Approximate values: calculated results with some random noise added.

The unrelaxed work of separation W$_{sep}$ that approximate r²SCAN+rVV10 assigns to monolayer MoTe$_2$/Cu$_3$Au(111) is about 1.08 J/m2.
For the unrelaxed work of separation of crystalline Zr3AlC4 on amorphous ZrO2 with 7 O/nm² between them (remark: a learned potential made the glass), approximate r²SCAN yields about 1.7 J/m2.
Question: For largely disordered Zn3Nb on amorphous Al2O3 (remark: a learned potential made the glass), what is the unrelaxed work of separation in approximate r²SCAN? Answer: about 2.0 J/m2.
Estimated unrelaxed work of separation W$_{sep}$ for monolayer WSSe (S side down) on W(100) (approximate r²SCAN+rVV10): about 1.9 J/m2.
With approximate r²SCAN+rVV10, the unrelaxed work of separation W$_{sep}$ for monolayer HfSe2 on TiN(110) is 1.59 J/m2.
